Machine-learning estimates, not calculations

Within ML-predicted HSE, the carbon-lutetium pair (C$_{Hf}$–Lu$_{Hf}$) in monoclinic hafnium oxide in P2$_{1}$/c, no. 14 is found to have an association energy for (C$_{Hf}$–Lu$_{Hf}$)$^{2+}$ formed from C$_{Hf}^{2+}$ + Lu$_{Hf}^{0}$ (> 0 is attractive) of 1.12 eV.

The lanthanum-sulfur pair (La$_{Al}$–S$_{O}$) in alpha-alumina was studied in estimated HSE, where its association energy for neutral defects (> 0 is attractive) equals 0.35 eV.